ML-HSE06 with spin–orbit coupling gives In0.625Al0.375As/AlAs0.0625Sb0.9375 on GaSb(001) (remark: this method failed a lab check) an electron barrier from the first layer into the second of 0.95 eV.

ML-HSE06 with spin–orbit coupling gives Hg₀.₆₈₇₅Cd₀.₀₆₂₅Mg₀.₂₅S₀.₈₇₅Se₀.₁₂₅/InGaAs (25% In), (110) orientation, at the in-plane lattice constant of GaAs (remark: this method failed a lab check) an electron barrier from the first layer into the second of 0.72 eV.

ML-HSE06 with spin–orbit coupling gives InAlAs (87.5% In)/ZnMgTe (87.5% Zn), (001) orientation, at the in-plane lattice constant of Zn₀.₆₂₅Cd₀.₃₇₅Se (remark: this method failed a lab check) an electron barrier from the first layer into the second of 1.29 eV.

ML-HSE06 with spin–orbit coupling predicts that In0.1875Ga0.8125As0.375Sb0.625/AlSb on InAs0.9375Sb0.0625(001) (remark: this method failed a lab check) has an electron barrier from the first layer into the second of 0.89 eV.

ML-HSE06 with spin–orbit coupling predicts that InAs/In0.375Al0.625As on GaAs0.125Sb0.875(001) (remark: this method failed a lab check) has an electron barrier from the first layer into the second of 0.80 eV.

ML-HSE06 with spin–orbit coupling predicts that AlP/Al0.375Ga0.625As0.875P0.125 on Si(001) (remark: this method failed a lab check) has an electron barrier from the first layer into the second of 0.52 eV.

ML-HSE06 with spin–orbit coupling gives AlP/In₀.₂₅Al₀.₇₅As₀.₂₅Sb₀.₇₅, (110) orientation, at the in-plane lattice constant of InP (remark: this method failed a lab check) an electron barrier from the first layer into the second of 0.48 eV.

ML-HSE06 with spin–orbit coupling predicts that HgZnSe (37.5% Hg)/InAsP (37.5% P), (001) orientation, at the in-plane lattice constant of Hg₀.₆₂₅Cd₀.₃₇₅S (remark: this method failed a lab check) has an electron barrier from the first layer into the second of 0.07 eV.

ML-HSE06 with spin–orbit coupling gives InAsP (56.25% P)/In₀.₅Al₀.₅As₀.₇₅Sb₀.₂₅, (001) orientation, at the in-plane lattice constant of GaSb (remark: this method failed a lab check) an electron barrier from the first layer into the second of 0.42 eV.

ML-HSE06 with spin–orbit coupling gives GaPSb (37.5% Sb)/InAlP (12.5% In), (001) orientation, at the in-plane lattice constant of GaP (remark: this method failed a lab check) an electron barrier from the first layer into the second of -0.28 eV.

ML-HSE06 with spin–orbit coupling gives InGaAs (12.5% In)/InAlP (93.75% In), (001) orientation, at the in-plane lattice constant of AlAs (remark: this method failed a lab check) an electron barrier from the first layer into the second of 0.10 eV.

ML-HSE06 with spin–orbit coupling gives AlAs0.25P0.75/Zn0.9375Mg0.0625S0.1875Se0.8125 on CdS0.125Se0.875(001) (remark: this method failed a lab check) an electron barrier from the first layer into the second of 0.13 eV.

ML-HSE06 with spin–orbit coupling predicts that In₀.₅₆₂₅Al₀.₄₃₇₅As₀.₂₅P₀.₇₅/CdMgSe (43.75% Cd), (001) orientation, at the in-plane lattice constant of InP (remark: this method failed a lab check) has an electron barrier from the first layer into the second of -0.29 eV.

ML-HSE06 with spin–orbit coupling predicts that InP0.4375Sb0.5625/Hg0.5Mg0.5S0.5625Se0.4375 on InP(001) (remark: this method failed a lab check) has an electron barrier from the first layer into the second of -0.32 eV.

ML-HSE06 with spin–orbit coupling gives AlSb/In₀.₅₆₂₅Ga₀.₄₃₇₅As₀.₀₆₂₅P₀.₉₃₇₅, (001) orientation, at the in-plane lattice constant of In₀.₄₆Al₀.₅₄As (remark: this method failed a lab check) an electron barrier from the first layer into the second of -0.39 eV.

ML-HSE06 with spin–orbit coupling gives In₀.₆₂₅Ga₀.₃₇₅As₀.₈₁₂₅P₀.₁₈₇₅/InSb, (001) orientation, at the in-plane lattice constant of In₀.₇₅Al₀.₂₅As (remark: this method failed a lab check) an electron barrier from the first layer into the second of 0.53 eV.